Values estimated by a neural network (not simulated directly)

When BAs(001) covered by NiP3 is calculated with ML-r2SCAN, the interface energy is 0.84 J/m².
When SiC9N1.111 glass (3.096 g/cm3) is calculated with ML-r²SCAN+rVV10 (remark: a learned potential made the glass), the Young's modulus is 532 GPa.